Properties predicted by machine learning (not first-principles results):

ML-r2SCAN+rVV10 run on Im-3m Na(110) on Fm-3m PbS(100) (remark: this method failed a lab check) finished: work of separation = 0.61 J/m²